# Values estimated by a neural network for possibly hypothetical materials (not calculations)

When BaNiAs₂O₇ (space group P2₁/c) is calculated with ML-HSE06, the predicted band gap Eg is 4.92 eV.
When a (001)-oriented surface of Zn₃W₉O₁₆ (space group P4̄m2) is calculated with an ML model of the study of adsorption in HSE06+D4 (starting from r²SCAN's structures), the OH adsorption energy (HSE06+D4) is -0.77 eV.
We ran ML-r²SCAN with HSE06 band edges on Zn incorporated on the Sm sublattice in CsSm(CO₃)₂ (space group C2/c) (remark: further charges may be stable; 4f levels left out) and found that its acceptor level (-1/0) above Ev is 1.91 eV.
We ran ML-r2SCAN on a (100)-oriented surface of NdO(OH) (space group Pnma) (remark: 4f levels left out) and found that its valence band maximum below the vacuum level is 5.50 eV.